A fitted model's guesses (not calculations)

Compound; Space group; Case; Functional; Remark; Result
La5Ho5MnGa intermetallic; Cmmm, no. 65; -; ML-r2SCAN; -; heat of formation -0.07 eV atom⁻¹
molybdenum sulfide selenide; P-3m1, no. 164; sulfur vacancy (V_{S}); ML-HSE06; further charges may be stable; trap level E_t − E_v (0/-1) 0.87 eV
amorphous Si84Mg13B3 oxide; -; -; ML-r2SCAN+rVV10; a learned potential made the glass; energy of formation ΔE_f -2.94 eV atom⁻¹
CuFeCr2O7; P1; -; ML-r2SCAN+U and HSE06; -; low-frequency dielectric constant 14.3
zirconia; Pbcn, no. 60; vanadium dopant on a zirconium site, in the growth that favours it most; ML-r2SCAN with HSE06 band edges; further charges may be stable; defect formation energy at mid-gap 0.89 eV
amorphous Hf0.6La0.4O1.54N0.17 on monolayer WSe2; -; -; ML-r2SCAN with hybrid band edges; "a learned potential made the glass; this method failed a lab check"; conduction band offset ΔE_c (positive if lower in WSe2) 2.48 eV
Lu5Si3 on GaSb(001); -; -; ML-r2SCAN; -; interface energy 0.05 J m-2
Sn7Te2RhS7; P21/c; -; ML-r2SCAN+rVV10; -; plasma energy 1.66 eV
Zn0.25Cd0.75S/In0.875Ga0.125As on GaAs(001); -; -; ML-HSE06 with spin–orbit coupling; this method failed a lab check; valence band offset ΔE_v (positive if lower in In0.875Ga0.125As) -1.64 eV
TaRh3 on F-terminated diamond(111); -; -; ML-r2SCAN with HSE06 band edges; this method failed a lab check; n-type Schottky barrier 0.84 eV
CuScS2; P3m1; P on S's site; ML-r2SCAN with HSE06 band edges; further charges may be stable; trap level E_t − E_v (0/-1) 0.15 eV
GeRuS; Pmn21, no. 31; (110) slab; ML-r2SCAN+rVV10; -; surface energy γ 1.58 J m-2